Q: What does ML-r2SCAN+rVV10 give for amorphous Si32Y30Zr23Ti15 oxide (remark: a learned potential made the glass)?
A: The E_form is -3.46 eV/atom.

Q: What does ML-r2SCAN+rVV10 give for glassy Se0.88As0.12 (remark: a learned potential made the glass)?
A: The E_form is 0.06 eV/atom.

Task: estimate the ML-r2SCAN+rVV10 result for glassy hafnium silicon boron oxynitride (Si/(Hf+Si+B) = 0.18, B/(Hf+Si+B) = 0.02, N/(N+O) = 0.16) (remark: a learned potential made the glass).
Answer: E_form -3.21 eV/atom

Task: estimate the ML-r²SCAN result for a-Ti0.52Si0.33Ta0.15 (remark: a learned potential made the glass).
Answer: E_form -0.43 eV/atom

Q: What does ML-r2SCAN+rVV10 give for glassy Al0.78Ti0.13Si0.09O1.61 (remark: a learned potential made the glass)?
A: The E_form is -3.21 eV/atom.

Task: estimate the ML-r2SCAN+rVV10 result for amorphous Al53As47 oxide (remark: a learned potential made the glass).
Answer: E_form -2.39 eV/atom

Task: estimate the ML-r2SCAN+rVV10 result for glassy barium yttrium oxynitride (Y/(Ba+Y) = 0.2, N/(N+O) = 0.73) (remark: a learned potential made the glass).
Answer: E_form -1.50 eV/atom

Q: What does ML-r2SCAN+rVV10 give for glassy Ti0.47Hf0.31Zr0.22Ox (remark: a learned potential made the glass)?
A: The E_form is -3.52 eV/atom.

Task: estimate the ML-r2SCAN+rVV10 result for amorphous In63Sn20Mg17 oxide (remark: a learned potential made the glass).
Answer: E_form -1.92 eV/atom

Task: estimate the ML-r2SCAN+rVV10 result for amorphous In48Sn34La12Hf6 oxide (remark: a learned potential made the glass).
Answer: E_form -2.14 eV/atom

Q: What does ML-r2SCAN+rVV10 give for amorphous Zn85Mg15 oxide (remark: a learned potential made the glass)?
A: The E_form is -1.71 eV/atom.

Task: estimate the ML-r2SCAN+rVV10 result for glassy Se0.49Te0.21Sb0.2Ge0.1 (remark: a learned potential made the glass).
Answer: E_form -0.11 eV/atom

Task: estimate the ML-r2SCAN+rVV10 result for amorphous Ge53Se44Bi3 (remark: a learned potential made the glass).
Answer: E_form -0.08 eV/atom

Task: estimate the ML-r2SCAN+rVV10 result for amorphous Sb22Ag16Ge19Te43 (remark: a learned potential made the glass).
Answer: E_form 0.05 eV/atom

Task: estimate the ML-r2SCAN+rVV10 result for glassy Al0.55Ti0.26La0.19O1.63 (remark: a learned potential made the glass).
Answer: E_form -3.39 eV/atom

Q: What does ML-r2SCAN+rVV10 give for glassy Se0.46Sb0.36In0.18 (remark: a learned potential made the glass)?
A: The E_form is -0.25 eV/atom.